# A fitted model's guesses for known or invented materials (not calculations)

When BaMnPbF6 (space group P3) is calculated with ML-HSE, the predicted energy gap is 5.35 eV. We ran ML-HSE on Tl6TeO12 (space group R-3) and found that its predicted energy gap is 0.57 eV. We ran ML-HSE on Sn10H8ClMnN3O2 (space group P-1) and found that its predicted energy gap is 1.33 eV. When Cd6HgBi2O10 (space group P1) is calculated with ML-GW (G0W0 from HSE06), the predicted energy gap is 2.63 eV. We ran ML-HSE on InCu3S2 (space group Fd-3m) and found that its predicted energy gap is 1.10 eV. When TaOBr2F (space group Pnma) is calculated with ML-HSE06+D3, the predicted energy gap is 3.40 eV. We ran ML-HSE on SrMn4Ge2IrPt3 (space group Cm) and found that its predicted energy gap is 0.00 eV. We ran ML-HSE on Sr3TiCdS4O2 (space group Cmmm) and found that its predicted energy gap is 1.87 eV. When FeInIrS5 (space group P3m1) is calculated with ML-HSE, the predicted energy gap is 0.53 eV. We ran ML-HSE on C18H32Bi8O6PtTe4 (space group P-1) and found that its predicted energy gap is 1.68 eV. We ran ML-HSE on BaZnInBiIr2 (space group Pnma) and found that its predicted energy gap is 0.00 eV. We ran ML-HSE on H13PbC10N8O8 (space group P21/c) and found that its predicted energy gap is 3.49 eV.